1. (110)-oriented NiCoHf surface (F-43m, No. 216): ML-RPBE Ead of N using RPBE -1.55 eV
2. (114)-oriented Zn2SeO surface (P-4m2, No. 115): an ML model of the study of adsorption in HSE06+D4 (starting from r2SCAN's structures) HSE06-D4 adsorption energy of CO -0.55 eV
3. (100)-oriented GaHf3N4 surface (Pm-3m, No. 221): ML-RPBE Ead of O using RPBE -0.86 eV
4. SrCu2Ga3 (Cmcm), (100) surface: ML-DFT-r2SCAN r²SCAN ΔE_ads(H) -0.38 eV
5. (100)-oriented Be5PdTe6 surface (Pm-3m, No. 221): an ML model of the study of adsorption in HSE06 (starting from r2SCAN's structures) H adsorption energy (HSE06) 0.13 eV
6. (111)-oriented Mg4NiRh6P6 surface (Im-3m, No. 229): ML-RPBE Ead of O using RPBE -0.08 eV
7. VTiIrPt2 (I4mm), (211) surface: ML-RPBE Ead of O using RPBE -1.52 eV
8. (010)-oriented Y6Zr2Ag10Sn3Ge3 surface (Amm2, No. 38): an ML model of the study of adsorption in HSE06 (starting from r2SCAN's structures) O adsorption energy (HSE06) -1.91 eV
9. (10-10)-oriented ZrTiAsP surface (P-6m2, No. 187): ML-RPBE Ead of H using RPBE -0.49 eV
10. (001)-oriented Co4InMg4 surface (Immm, No. 71): ML-RPBE Ead of N using RPBE -0.20 eV
11. (013)-oriented CuGaTeSe surface (Pmm2, No. 25): ML-RPBE Ead of O using RPBE 1.34 eV
12. Pd2Ag3 (P4/mmm), (110) surface: ML-DFT-r2SCAN COOH adsorption energy (r2SCAN) -0.91 eV
13. BaMn(AlO3)2 (R-3), (10-14) surface: an ML model of the study of adsorption in HSE06 (starting from r2SCAN's structures) energy of adsorption of H2O from the Heyd–Scuseria–Ernzerhof (HSE06) functional -1.17 eV
14. (011)-oriented RuPt5Al surface (Immm, No. 71): an ML model of the study of adsorption in HSE06+D4 (starting from r2SCAN's structures) HSE06-D4 Ead of O 0.32 eV
15. (101)-oriented Sb2Si surface (I4/mcm, No. 140): ML-RPBE Ead of N using RPBE 0.62 eV
16. (130)-oriented MnFeB4 surface (Pmc21, No. 26): ML-BEEF-vdW, on RPBE's structures H adsorption energy (BEEF-vdW) -0.45 eV